compound	theory	remark	VBM of Ca0.5Pb0.5HfO3 relative to KNbO3 [eV]
Ca0.5Pb0.5HfO3/KNbO3 interface, pseudomorphic on LaScO3(001)	an ML model of a dielectric-dependent hybrid with spin–orbit coupling	this method failed a lab check	0.8